Surrogate-model predictions

We ran ML-estimated r²SCAN+rVV10 on a P63/mmc Mg(0001)/P6/mmm YB2(10-11) junction and found that its work of separation per unit area is 1.53 J/m2.
We ran ML-estimated r²SCAN+rVV10 on a P-6m2 LiPd(10-10)/Pm-3m BaMoO3(110) junction and found that its work of separation per unit area is 1.53 J/m2.
We ran ML-estimated r²SCAN+rVV10 on a P6/mmm LaGa2(0001)/Fm-3m HgPo(100) junction and found that its work of separation per unit area is 2.43 J/m2.
We ran ML-estimated r²SCAN+rVV10 on a Pnma CoB(001)/P63/mmc Mg(10-10) junction and found that its work of separation per unit area is 3.62 J/m2.
We ran ML-estimated r²SCAN+rVV10 on Fd-3m TiW(110) [bcc (110)] on P213 ZrOS(110) (remark: this method failed a lab check: work of separation) and found that its work of separation per unit area is 2.62 J/m2.
We ran ML-estimated r²SCAN+rVV10 on Im-3m Li(110) on P21/c La2SiO5(010) (remark: this method failed a lab check: work of separation) and found that its work of separation per unit area is 0.97 J/m2.
We ran ML-estimated r²SCAN+rVV10 on a Pm-3m BaSnO3(100)/Fm-3m NaCl(100) junction and found that its work of separation per unit area is 1.03 J/m2.
When a P63/mmc Hf3Al3C5(0001)/F-43m AlP(111)A junction is calculated with ML-estimated r²SCAN+rVV10 (remark: this method failed a lab check: work of separation), the work of separation per unit area is 1.66 J/m2.
When Pm-3n Nb3Au(110) on Cmcm TaB(001) is calculated with ML-estimated r²SCAN+rVV10, the work of separation per unit area is 5.05 J/m2.
We ran ML-estimated r²SCAN+rVV10 on Pnma BiCuS2(001) on F-43m GaSb(100) and found that its work of separation per unit area is 0.47 J/m2.
When a P63/mmc Ti(10-11)/I-42d AgGaSe2(110) junction is calculated with ML-estimated r²SCAN+rVV10 (remark: this method failed a lab check: work of separation), the work of separation per unit area is 2.88 J/m2.
When a P-3m1 Ho2O2Se(0001)/Pnma CaZrO3(100) junction is calculated with ML-estimated r²SCAN+rVV10, the work of separation per unit area is 1.5 J/m2.
When a P42/mnm MoO2(001)/P4/mmm PdHg(110) junction is calculated with ML-estimated r²SCAN+rVV10, the work of separation per unit area is 1.18 J/m2.
When an Im-3m Nb(100)/I-42m V3S(100) junction is calculated with ML-estimated r²SCAN+rVV10, the work of separation per unit area is 4.62 J/m2.
We ran ML-estimated r²SCAN+rVV10 on P4/mmm FePt(001) on Pm-3m LaSn3(111) and found that its work of separation per unit area is 3.16 J/m2.
We ran ML-estimated r²SCAN+rVV10 on a P-3m1 Zr5Te6(10-11)/Fm-3m PbF2(110) junction (remark: this method failed a lab check: work of separation) and found that its work of separation per unit area is 0.63 J/m2.
We ran ML-estimated r²SCAN+rVV10 on Pm-3m LuMg(110) on Fd-3m YPt2(100) and found that its work of separation per unit area is 3.31 J/m2.
When a Cmcm Y3Ge4(001)/Pmmn Ag3Sn(100) junction is calculated with ML-estimated r²SCAN+rVV10, the work of separation per unit area is 1.52 J/m2.
When a P213 CoSi(100)/Cmcm Zr3AlN(001) junction is calculated with ML-estimated r²SCAN+rVV10, the work of separation per unit area is 3.55 J/m2.
We ran ML-estimated r²SCAN+rVV10 on a Ccce AuSn4(010)/Pm-3m NbO(100) junction and found that its work of separation per unit area is 2.34 J/m2.
We ran ML-estimated r²SCAN+rVV10 on Cmcm NbB(111) on Pnma Pt2Ge3(100) and found that its work of separation per unit area is 3.4 J/m2.
When an Im-3m Nb(100)/P63/mmc WS2(0001) junction is calculated with ML-estimated r²SCAN+rVV10 (remark: this method failed a lab check: work of separation), the work of separation per unit area is 1.79 J/m2.
We ran ML-estimated r²SCAN+rVV10 on R3c BiAlO3(11-20) on P21/c LaTaO4(001) and found that its work of separation per unit area is 1.89 J/m2.
When Ta(110) deposited on TiSi2(001) (C54 type) is calculated with ML-estimated r²SCAN+rVV10 (remark: this method has passed no lab check, and failed one on pairs that react), the interface separation energy is 4.71 J/m2.